Machine-learning estimates, not calculations

4H-SiC, pair made of a Cd-on-C substitution and a vanadium-on-Si substitution by ML-estimated hybrid DFT (HSE06) -> complex binding energy (> 0 is attractive) for Cd<sub>C</sub><sup>-1</sup> + vanadium<sub>Si</sub><sup>0</sup> → (Cd<sub>C</sub>–vanadium<sub>Si</sub>)<sup>-1</sup> 1.77 eV
HfZrO4 (space group Pc), Ag substituting for Hf paired with substitutional Ga on the Hf site at nearest-neighbour distance, an ordered alloy by estimated HSE06 -> neutral binding energy 0.94 eV
wurtzite ZnO, Al substituting for Zn and N on the O sublattice on neighbouring sites by ML-predicted HSE06 -> E_B (neutral) 1.99 eV
monoclinic ZrO2, Ta substituting for Zr next to Sb on the Zr sublattice by surrogate HSE06 -> binding energy (positive if they attract) (Sb_Zr(+1) + Ta_Zr(+1) → Sb_Zr–Ta_Zr(+2)) -0.08 eV
Si2N2O (space group Cmc21), single F atom replacing O immediately neighbouring one Se atom in place of a host N atom by ML-predicted HSE06 -> binding energy with the Fermi level at mid-gap 0.34 eV
bixbyite In2O3, first-neighbour pair formed by substitutional Li on the In site and Hf on the In sublattice by ML-predicted HSE06 -> pair binding energy at total charge +2 -0.07 eV
theta-Al2O3, As occupying one O site with an extra F atom between lattice sites as its nearest neighbour by surrogate HSE06 -> binding energy for As_O(+1) + F_i(0) → As_O–F_i(+1) 2.62 eV
zinc-blende CdTe (space group F-43m), In on the Cd sublattice and substitutional K on the Cd site on neighbouring sites by surrogate HSE06 -> binding energy when E_F lies at the conduction band's bottom 0.31 eV
silicon, extra F atom between lattice sites paired with the Mn_i defect at nearest-neighbour distance by ML-predicted HSE06 -> binding energy (positive if they attract) (between neutral defects) 1.8 eV